Surrogate-model predictions

{"compound": "trigonal SiO₂(101̄0) covered by Hf₃Ge₂(110)", "method": "surrogate r²SCAN+rVV10", "remark": "this method failed a lab check: work of separation", "work per unit area to separate the interface into two free surfaces [J/m^2]": 3.19}